Q: What does ML-r²SCAN+rVV10 with HSE06 band edges give for the HfSi(210) [Pnma]/La2SiO5(010) [P2_1/c] contact (remark: this method failed a lab check)?
A: The electron barrier is 2.14 eV.

Q: What does ML-r²SCAN+rVV10 with HSE06 band edges give for the ZrS(001) [P4/nmm]/SnWO4(010) [Pnna] contact (remark: this method failed a lab check)?
A: The electron barrier is 0.01 eV.

Q: What does ML-r²SCAN+rVV10 with HSE06 band edges give for the Tc(0001) [P6_3/mmc]/SnSe(010) [Cmcm] contact (remark: this method failed a lab check)?
A: The electron barrier is -0.06 eV.

Task: estimate the ML-r²SCAN+rVV10 with HSE06 band edges result for the ScGe2(010) [Cmcm]/C(100) [Fd-3m] contact (remark: this method failed a lab check).
Answer: electron barrier 4.43 eV

Q: What does ML-r²SCAN+rVV10 with HSE06 band edges give for the HfRu(110) [Pm-3m]/TlF(100) [Pbcm] contact (remark: this method failed a lab check)?
A: The electron barrier is 0.59 eV.

Task: estimate the ML-r²SCAN+rVV10 with HSE06 band edges result for the AlB2(10-12) [P6/mmm]/BaSnO3(110) [Pm-3m] contact, coincidence cell 3 (remark: this method failed a lab check).
Answer: electron barrier -0.60 eV

Q: What does ML-r²SCAN+rVV10 with HSE06 band edges give for the ErSb(100) [Fm-3m]/Cu2SiSe3(010) [Cc] contact (remark: this method failed a lab check; 4f levels left out)?
A: The electron barrier is 0.62 eV.

Q: What does ML-r²SCAN+rVV10 with HSE06 band edges give for the YSi2(10-11) [P6/mmm]/AlGaAs2(100) [P-4m2] [zincblende (110)] contact, coincidence cell 3 (remark: this method failed a lab check)?
A: The electron barrier is 0.96 eV.